Rough figures, taken from calculations and perturbed at random.

According to approximate r2SCAN meta-GGA, the metastable transition level (4-/3-) above E_v for an oxygen divacancy (v(O)–v(O)) in ordered Hf0.5Zr0.5O2 (Pc, ordered alloy phase) equals 4.6 eV.
We report the approximate HSE06 hybrid DFT metastable transition level (3+/4+) above E_v for C on O's site next to Y on Hf's site in HfZrO4 (Pc, an ordered alloy) (remark: the host may rearrange around C_O–Y_Hf(+3)) as 1.7 eV.
Our approximate HSE06 hybrid DFT estimate of the metastable donor level (0/+) above E_v for F on O's site next to Sr on Hf's site in HfO2 (Pca21) (remark: the host may rearrange around F_O–Sr_Hf(+1)) is about 0.90 eV.
System: a missing Sb atom next to Sb-site Si (v(Sb)–Si(Sb)) in GaSb (remark: Si_Sb–v_Sb can rearrange into a lower defect); functional: approximate HSE06 hybrid DFT; metastable double donor level (+/2+) above E_v: about -0.3 eV.
